These calculated values have been blurred a little, so none is exact

Formula, Space group, System, Functional, Remark, Result
o-hafnium(IV) oxide, Pca21, nearest-neighbor C(O)–Ta(Hf) pair, approximate HSE, -, (-1/+3) CTL below the CBM 3.19 eV
wurtzite aluminium nitride, -, nearest-neighbor Sc(Al)–Ti(Al) pair, approximate HSE, -, (-1/0) CTL below the CBM 0.74 eV
tetragonal germanium(IV) oxide, -, nearest-neighbor Ga(Ge)–N(O) pair, approximate HSE, Ga_Ge–N_O(+4) may not be converged; Ga_Ge–N_O(+3) has rearranged away from the named sites, (+3/+4) CTL below the CBM 2.77 eV
zircon-type hafnium(IV) silicate, -, nearest-neighbor Ti(Hf)–Vac(Hf) pair, approximate HSE, -, (-2/0) CTL below the CBM 5.58 eV
cubic scandium sesquioxide, -, nearest-neighbor N(O)–N(O) pair, approximate HSE, -, (+1/+2) CTL below the CBM 3.11 eV
tetragonal rutile tin(IV) oxide, -, nearest-neighbor N(O)–Zn(Sn) pair, approximate HSE, -, (-2/0) CTL below the CBM 0.55 eV
baddeleyite (zirconium(IV) oxide), -, nearest-neighbor Cl(O)–N(O) pair, approximate HSE, the host may rearrange around Cl_O–N_O(+2), (+2/+3) CTL below the CBM 3.13 eV
4H-carborundum, -, beryllium on the silicon site next to vanadium on the silicon site, approximate HSE, -, (-2/-1) CTL below the CBM 0.75 eV